Machine-learning estimates, not calculations

hexagonal WSe₂(0001) deposited on cubic AlAs(100)
functional: ML-r2SCAN+rVV10
interface separation energy: 0.36 J/m²

Ba(110) on In2O3(110) (bixbyite structure)
functional: ML-r2SCAN+rVV10
remark: this method failed a lab check: a work of adhesion's change between two substrates
work of interfacial separation per unit area: 2.45 J/m²

rhombohedral Ni₃C(112̄3) deposited on orthorhombic BiInO₃(010)
functional: ML-r2SCAN+rVV10
remark: this method failed a lab check: work of separation
interface separation energy: 1.77 J/m²

trigonal HfTe₂(0001) deposited on tetragonal BaS₃(101)
functional: ML-r2SCAN+rVV10
remark: this method failed a lab check: work of separation
interface separation energy: 0.32 J/m²

R-3m PdCoO2(0001) on Pm-3m ScPd3(111)
functional: ML-r2SCAN+rVV10
interface separation energy: 4.4 J/m²

Cmcm BaPdS2(110) on R-3c AlF3(01-12)
functional: ML-r2SCAN+rVV10
interface separation energy: 0.33 J/m²

cubic ScPd₃(100) deposited on skutterudite IrAs₃(100)
functional: ML-r2SCAN+rVV10
remark: this method failed a lab check: work of separation
interface separation energy: 2.55 J/m²

cubic PmPo(100) deposited on 413 MAX phase AlTi₄N₃(0001)
functional: ML-r2SCAN+rVV10
interface separation energy: 2.36 J/m²

monoclinic Cu₆Sn₅(100) deposited on cubic SrTe(100)
functional: ML-r2SCAN+rVV10
remark: this method failed a lab check: work of separation
interface separation energy: 0.66 J/m²

δ-TaNi₃(100) deposited on rutile-type IrO₂(100)
functional: ML-r2SCAN+rVV10
interface separation energy: 3.98 J/m²

L12 VRh₃(100) deposited on tetragonal CdZnTe₂(100) [zincblende (110)]
functional: ML-r2SCAN+rVV10
remark: this method failed a lab check: work of separation
interface separation energy: 2.23 J/m²

tetragonal ZnGeAs₂(110) deposited on cubic PbTiO₃(110)
functional: ML-r2SCAN+rVV10
interface separation energy: 1.26 J/m²

cubic CoAl(110) deposited on FeSi-type PdGa(110)
functional: ML-r2SCAN+rVV10
interface separation energy: 3.23 J/m²

Fm-3m Ir(110) on Pnma Ni2Ge(100)
functional: ML-r2SCAN+rVV10
interface separation energy: 4.66 J/m²

tetragonal TaO₂(100) deposited on trigonal Ti₃O(0001)
functional: ML-r2SCAN+rVV10
interface separation energy: 4.1 J/m²

L12 ScRh₃(100) deposited on monoclinic As₂Te₃(100)
functional: ML-r2SCAN+rVV10
remark: this method failed a lab check: work of separation
interface separation energy: 3.26 J/m²

Fd-3m LaRu2(111) on Fm-3m Al(111)
functional: ML-r2SCAN+rVV10
interface separation energy: 3.2 J/m²

cubic CoGa(110) deposited on tetragonal Y₂BiO₂(103)
functional: ML-r2SCAN+rVV10
interface separation energy: 1.52 J/m²

body-centered cubic Na(100) deposited on face-centered cubic Pd(111)
functional: ML-r2SCAN+rVV10
interface separation energy: 1.9 J/m²

Im-3m Ta(110) on Cmcm CaTi2O4(010)
functional: ML-r2SCAN+rVV10
interface separation energy: 3.03 J/m²

Sr(111)/HfSi(210) stack
functional: ML-r2SCAN+rVV10
remark: this method has passed no lab check, and failed one on pairs that react
work of interfacial separation per unit area: 1.6 J/m²

Immm V3B4(001) on R-3 Ba2BiSbO6(10-14)
functional: ML-r2SCAN+rVV10
remark: this method failed a lab check: work of separation
interface separation energy: 2.93 J/m²

cubic SrPd₂(111) deposited on hexagonal Ru(101̄1)
functional: ML-r2SCAN+rVV10
interface separation energy: 2.85 J/m²

rhombohedral MoB₂(101̄4) deposited on hexagonal YSi₂(101̄1)
functional: ML-r2SCAN+rVV10
interface separation energy: 2.42 J/m²

cubic HfW₂(111) deposited on hexagonal PrBr₃(112̄0)
functional: ML-r2SCAN+rVV10
remark: this method failed a lab check: work of separation
interface separation energy: 1.06 J/m²

Fm-3m Cs2PbCl6(110) on I-42d CuGaS2(110)
functional: ML-r2SCAN+rVV10
interface separation energy: 0.4 J/m²

L12 ThRh₃(110) deposited on tetragonal BaTiO₃(100)
functional: ML-r2SCAN+rVV10
remark: this method failed a lab check: work of separation
interface separation energy: 2.47 J/m²

Pm-3m Fe4N(100) on I41/a CaWO4(001)
functional: ML-r2SCAN+rVV10
remark: this method failed a lab check: work of separation
interface separation energy: 1.52 J/m²

half-Heusler YPtSb(110) deposited on rhombohedral KLaTe₂(101̄4)
functional: ML-r2SCAN+rVV10
interface separation energy: 0.77 J/m²

Fm-3m TiC(100) on P63/mmc Tc(0001)
functional: ML-r2SCAN+rVV10
interface separation energy: 3.86 J/m²

Bi(0001) on GaPO4(01−12) (berlinite structure)
functional: ML-r2SCAN+rVV10
remark: this method failed a lab check: a work of adhesion's change between two substrates
work of interfacial separation per unit area: 0.27 J/m²

cubic LaSb(100) deposited on scheelite-type CaWO₄(101)
functional: ML-r2SCAN+rVV10
remark: this method failed a lab check: work of separation
interface separation energy: 0.75 J/m²